Machine-learning estimates, not calculations

| Formula | System | Theory | Result |
|---|---|---|---|
| 4H-SiC | 1NN complex of Se substituting for Si with the Ga-on-Si substitution | surrogate HSE06 | binding energy when E_F lies at the valence band's top 0.75 eV |
| A-type La2O3 | nearest-neighbour configuration of one Sr atom in place of a host La atom and Se occupying one O site | ML-predicted HSE06 | binding energy (attraction positive) for Se_O(0) + Sr_La(-1) → Se_O–Sr_La(-1) 0.21 eV |
| rutile GeO2 | interstitial B atoms, q = +3 | ML-r2SCAN | energy barrier for diffusion (excluding formation) 1.04 eV |
| beta-Ga2O3 | nearest-neighbour configuration of interstitial Cl and substitutional In on the Ga site | estimated HSE06 | binding energy for E_F pinned at the host's own trapped hole's level 0.07 eV |